Learned estimates of DFT results for real and hypothetical materials:

ZnBr2 (space group P-3m1) by ML-HSE -> estimated least direct gap with spin-orbit coupling 4.33 eV
RbMoO3(IO3) (space group Pna21) by ML-r²SCAN -> estimated least direct gap with spin-orbit coupling 2.97 eV
SrZrF6 (space group Cmme) by ML-r²SCAN -> estimated least direct gap with spin-orbit coupling 7.19 eV
trigonal BrI₄Li₅ (space group P3m1, no. 156) by ML-HSE -> estimated least direct gap with spin-orbit coupling 4.74 eV
orthorhombic K₂NbRbTe₄ (space group C222₁, no. 20) by ML-r²SCAN+rVV10 -> estimated least direct gap with spin-orbit coupling 1.03 eV
Ca3La2Te6 (space group R-3m) by ML-r²SCAN+rVV10 -> estimated least direct gap with spin-orbit coupling 1.67 eV
monoclinic Se₂Te₄W₃ (space group C2/c, no. 15) by ML-r²SCAN+rVV10 -> estimated least direct gap with spin-orbit coupling 0.46 eV
Tl2Ti(IO3)6 (space group R-3) by ML-HSE -> estimated least direct gap with spin-orbit coupling 3.76 eV